tetragonal AgRhSrAs [P4/nmm, No. 129] | ML-r²SCAN | CIE L* 74
trigonal ordered ScAl0.25In1.75Au3 [P3m1, No. 156] | ML-r²SCAN | CIE L* 85
Sc3PtIrPdSn3 [P-6] | ML-r²SCAN | CIE L* 77
cubic ZnMnAlTi [F-43m, No. 216] | ML-r²SCAN | CIE L* 76
orthorhombic ZnCa3 [Pnma, No. 62] | ML-r²SCAN | CIE L* 88
Y2AgFe4Pt3 [P-4m2] | ML-r²SCAN | CIE L* 78
orthorhombic AlMg15 [Cmce, No. 64] | ML-r²SCAN | CIE L* 96
Ho5Tl3 [P63/mcm] | ML-r²SCAN | CIE L* 77
triclinic YSbPd2 [P1, No. 1] | ML-r²SCAN | CIE L* 75
hexagonal ZnNiAg [P-62m, No. 189] | ML-r²SCAN | CIE L* 81
cubic Au2PdZr [Fm-3m, No. 225] | ML-r²SCAN | CIE L* 70
BPt9Al2 [P4/mmm] | ML-r²SCAN | CIE L* 83
tetragonal Ru3Cu4Cr6ZnTi4 [P4/mmm, No. 123] | ML-r²SCAN | CIE L* 80
cubic Al6Ca [Pm-3m, No. 221] | ML-r²SCAN | CIE L* 87
monoclinic InCuPd4 [C2/m, No. 12] | ML-r²SCAN | CIE L* 81
monoclinic In4Au5Pd2 [P2/m, No. 10] | ML-r²SCAN | CIE L* 87
cubic PdMg8Sb2 [I-43m, No. 217] | ML-r²SCAN | CIE L* 82
trigonal Pd2SnCaSi2 [P-3m1, No. 164] | ML-r²SCAN | CIE L* 82
AuIn4S3 [Pmmn] | ML-r²SCAN+rVV10 | CIE L* 66
Zr9Ti8As2S3N2 [Pm] | ML-r²SCAN | CIE L* 78
trigonal GaSn2Sr3O9 [P-3m1, No. 164] | ML-r²SCAN+U | CIE L* 32
orthorhombic SmLiSi [Pnma, No. 62] | ML-r²SCAN | CIE L* 74
trigonal Zn2LaP2 [P-3m1, No. 164] | ML-r²SCAN | CIE L* 65
Sc2Rh12P7 [P-6] | ML-r²SCAN | CIE L* 76
tetragonal CuRhNiV [I-4m2, No. 119] | ML-r²SCAN | CIE L* 85
monoclinic Al4Rh2Y3 [C2/m, No. 12] | ML-r²SCAN | CIE L* 78
tetragonal Rh2NiHf3 [P4/mmm, No. 123] | ML-r²SCAN | CIE L* 70
tetragonal Zn2Ir4PdTi [P4/mmm, No. 123] | ML-r²SCAN | CIE L* 81
monoclinic Mn8Cr2Ge [C2/m, No. 12] | ML-r²SCAN | CIE L* 75
hexagonal PdZr3Y3Te2 [P-62m, No. 189] | ML-r²SCAN | CIE L* 76
monoclinic OsSn2O6 [P21/c, No. 14] | ML-r²SCAN | CIE L* 54
Ca3Zn16Ag4Ir8 [I4/mmm] | ML-r²SCAN | CIE L* 77